crystal, space group, theory, remark, result
MgBeSe2, C2/m, ML-r2SCAN, -, vibrational free energy (200 K) 24.8 meV/atom
copper (111)/B-terminated molybdenum diboride (0001), -, ML-r2SCAN+rVV10, this method failed a lab check, work of adhesion (at most twice the metal's surface energy) 3.34 J/m²
Ga3MgNi4YZn, R3m, ML-r2SCAN, -, lowest plasmon 14.4 eV
GaLa2LiSe5, Cmc2_1, ML-r2SCAN+rVV10 shifted to the HSE06 gap, -, efficiency of an ideal solar cell 0.5 μm thick by direct absorption 19.7 %